Estimated by a model fitted to DFT

According to ML-HSE06, a complex of the N_O substitutional defect and Fe at an interstitial site at nearest-neighbour separation in HfZrO4 [Pc] (an ordered alloy) has a defect-pair binding energy for N_O(-1) + Fe_i(+3) → N_O–Fe_i(+2) of 1.48 eV. At the ML-HSE06 level, Sn on C's site next to interstitial F in 4H-SiC shows a reaction energy gain for Sn_C(0) + F_i(-1) → Sn_C–F_i(-1) of 0.51 eV. At the ML-estimated HSE06 level, Ga on Te's site next to Mg on Zn's site in zinc-blende ZnTe shows a fixed-charge binding energy for Ga_Te(+1) + Mg_Zn(0) → Ga_Te–Mg_Zn(+1) of 0.31 eV. According to ML-predicted HSE06, the first-neighbour pair formed by a single Zr atom replacing Mg and Ti occupying one Mg site in periclase (MgO) has a binding energy with pair and constituents neutral of 0.49 eV. According to surrogate HSE06, interstitial Be next to interstitial F in zinc-blende InP [F-43m] has a binding energy of the neutral pair of 2.17 eV. At the estimated HSE06 level, interstitial Cl next to interstitial Cu in wurtzite GaN shows a binding energy in the neutral charge state of 1.69 eV. According to ML-estimated HSE06, the Te-on-Si substitution immediately neighbouring Pd occupying one Si site in silicon has a complex binding energy for total charge +2 of 0.85 eV. At the ML-HSE06 level, Lu in place of one Y atom paired with substitutional Si on the Y sublattice in cubic Y2O3 [Ia-3] shows a binding energy of the neutral pair of 0.14 eV. According to surrogate HSE06, a Mn_i interstitial beside In at an Al site in rhombohedral LaAlO3 [R-3c] has an energy gain upon In_Al(0) + Mn_i(+2) → In_Al–Mn_i(+2) of 0.13 eV. According to ML-predicted HSE06, a nearest-neighbor pair of a P atom occupying a W site and Cl on the S site in bulk 2H-WS2 has a binding energy (positive if they attract) (Fermi level at the conduction band's bottom) of 0.55 eV. At the surrogate HSE06 level, a complex of B substituting for Zn and Y on the Zn site in zinc-blende ZnS shows a binding energy (positive if they attract) (Fermi level at mid-gap) of -0.08 eV. At the surrogate HSE06 level, the Zn_Si-V_O complex in orthorhombic Si2N2O shows an energy released by the reaction Zn_Si(-2) + v_O(0) → Zn_Si–v_O(-2) of 1.04 eV. At the surrogate HSE06 level, the nearest-neighbour pair of substitutional N on the O site and a single F interstitial in quartz-type GeO2 shows a binding energy for N_O(+2) + F_i(0) → N_O–F_i(+2) of 2.46 eV. According to surrogate HSE06, a Mo atom occupying an In site next to Sc in place of one In atom in In0.5Ga0.5As, with In and Ga in alternate (001) planes (the real alloy is mostly random) has a fixed-charge binding energy for Mo_In(0) + Sc_In(0) → Mo_In–Sc_In(0) of 0.01 eV. According to estimated HSE06, Cu on Hf's site next to I on O's site in monoclinic HfO2 has a pair binding energy (Cu_Hf(+1) + I_O(+3) → Cu_Hf–I_O(+4)) of 3.6 eV. According to estimated HSE06, a complex of an Al_In substitution and Ta in place of one Zn atom in crystalline InGaZnO4, with Ga and Zn ordered in rows has a binding energy for E_F pinned at the valence band's top of 0.06 eV. According to ML-predicted HSE06, In substituting for C paired with O replacing a C atom in C [Fd-3m] has a binding energy evaluated at mid-gap of 4.39 eV. According to ML-estimated HSE06, the first-neighbour pair formed by the As vacancy and one Nb atom in place of a host B atom in c-BAs has a binding energy of the complex formed via Nb_B(+1) + v_As(0) → Nb_B–v_As(+1) of 2.79 eV. According to surrogate HSE06, the Sn_In-Cr_i pair in c-In2O3 has an energy lowering upon pairing, Sn_In(+1) + Cr_i(+2) → Sn_In–Cr_i(+3) of -0.69 eV. According to surrogate HSE06, one Se atom in place of a host N atom adjacent to the In_Al substitutional defect in wurtzite AlN [P63mc] has a binding energy (positive if they attract) (In_Al(0) + Se_N(+3) → In_Al–Se_N(+3)) of 0.23 eV. According to surrogate HSE06, the nearest-neighbour pair of Nb on the Zr sublattice and a single Fe interstitial in baddeleyite (ZrO2) has a pair binding energy at total charge +1 of 0.28 eV. At the estimated HSE06 level, the 1NN complex of the Ta_Sn substitutional defect with a single Nb atom replacing Sn in alpha-SnO shows a Fermi-level-dependent binding energy at the conduction band's bottom of -0.21 eV. According to ML-estimated HSE06, the Re_B-Ti_B complex in bulk hexagonal BN has a binding energy (positive if they attract) (Fermi level at mid-gap) of 1.1 eV. At the ML-predicted HSE06 level, a complex of the Zr_Be substitutional defect and one N atom in an interstitial position at nearest-neighbour separation in wurtzite BeO shows an energy released by the reaction Zr_Be(0) + N_i(-3) → Zr_Be–N_i(-3) of 2.07 eV.